Approximate values from a learned model for real and hypothetical materials (not calculations):

We ran ML-r2SCAN on the Zn$_3$Au–a-Al$_2$O$_3$ interface (remark: a learned potential made the glass; this method failed a lab check) and found that its effective work function of the metal on the dielectric is 3.96 eV.
When an orthorhombic BiPoONF$_2$(210) slab (space group Pmm2) is calculated with ML-r2SCAN, the surface formation energy is 0.41 J m-2.
We ran ML-r2SCAN on an orthorhombic Cr$_2$Fe$_3$Al(111) slab (space group Cmcm) and found that its work function Φ is 4.15 eV.
We ran ML-HSE06 on a S self-interstitial in hexagonal CdS (space group P6$_3$mc) (remark: further charges may be stable) and found that its (+1/0) CTL above the VBM is 0.58 eV.
When hexagonal CuAlO$_2$(10$\bar{1}$0) on a Sm$_2$O$_2$Te(102) substrate is calculated with ML-r2SCAN+rVV10 (remark: this method failed a lab check), the work of interfacial separation is 0.79 J m-2.
When amorphous Si$_{0.79}$Al$_{0.21}$O$_{1.38}$N$_{0.34}$ is calculated with ML-r2SCAN (remark: a learned potential made the glass), the static relative permittivity is 5.37.
We ran ML-r2SCAN+rVV10 on a triclinic K$_2$CaSnIBrCl$_4$(101) slab (space group P$\bar{1}$) and found that its surface formation energy is 0.23 J m-2.
When rhombohedral PrGeO (space group R$\bar{3}$m) is calculated with ML-r2SCAN, the formation enthalpy is -2.27 eV/atom.